Surrogate-model predictions for known or invented materials (not first-principles results).

1. Cs2PdI3Cl (Amm2): ML-r²SCAN+rVV10 estimated band gap 1.25 eV
2. orthoferrite TmFeO₃ (001) surface, from the bulk band edges: ML-r²SCAN+U (remark: 4f levels left out) ionization energy 5.69 eV
3. hexagonal Sc₂PbN (P6₃/mmc): ML-r2SCAN meta-GGA phonon-limited resistivity at 300 K 17.6 μΩ cm
4. rhombohedral bismuth (Bi) (R3̄m), dilute-limit Co incorporation: ML-r²SCAN+rVV10 heat of solution from its element 2.28 eV
5. orthorhombic La₃Ge₄Bi₆Ir₇ (Immm), Ge–Ir antisite pair, charge: 0: ML-r2SCAN meta-GGA energy to exchange two nearby atoms 1.41 eV
6. K₃BS₃ (Pnma), Tm-for-K substitution: ML-DD-RSH-CAM (remark: further charges may be stable; 4f levels left out) transition level above valence band (+1/0) 3.74 eV
7. monoclinic Ge₂BSb₂Os (Cm): ML-r2SCAN meta-GGA formation energy 0.07 eV/atom
8. YMnInO5 (C2/m): ML-r2SCAN meta-GGA bulk modulus 165 GPa